Formula  Space group  Theory  Remark  Result
I4/mmm In(110) on I4/mmm Ba4As2O(001)  -  ML-r²SCAN+rVV10 with HSE06 band edges  this method failed a lab check  φ_Bn 0.30 eV
LiMoFeIn  F-43m  ML-r²SCAN+rVV10  -  estimated band gap E_g 0.00 eV
Sc4GeSe3  I4/mmm, no. 139  ML-r²SCAN  -  formation energy -1.67 eV per atom
In0.4375Ga0.5625As/In0.375Ga0.625As on Ge(110)  -  ML-HSE06 with spin–orbit coupling  this method failed a lab check  conduction band offset E_c(In0.375Ga0.625As) − E_c(In0.4375Ga0.5625As) -0.01 eV
SiGeSe2S (201) surface  C2/m, no. 12  ML-r²SCAN+rVV10  -  valence band maximum below the vacuum level 5.50 eV
glassy Mg0.81Sr0.19O  -  ML-r²SCAN+rVV10  a learned potential made the glass  E_form -2.86 eV per atom
SbO(NbO4)  P212121, no. 19  an ML model of an optimally tuned hybrid with spin-orbit coupling  -  estimated band gap E_g 4.91 eV
film of orthorhombic platinum tetrafluoride (010) on orthorhombic AlGaN2(100) [wurtzite (11-20)]  -  ML-r²SCAN+rVV10 with HSE06 band edges  -  valence band offset E_v(PtF4) − E_v(AlGaN2) -0.53 eV